Surrogate-model predictions

## α-quartz SiO2 (P3221), As on O's site next to B on Si's site
ML-estimated HSE06 results
remark: shallow levels aren't counted
transition level above valence band (-1/-2): 5.8 eV

## rock salt TiC (No. 225), carbon-vacancy-assisted migration of carbon-site indium
ML-predicted r²SCAN results
migration barrier: 5.36 eV